Machine-learning estimates, not calculations

ML-HSE06 run on monoclinic HfO2, one Mg atom in place of a host Hf atom with the P-on-O substitution as its nearest neighbour (remark: shallow levels aren't counted) finished: thermodynamic +3/+1 level above the valence band = 2.59 eV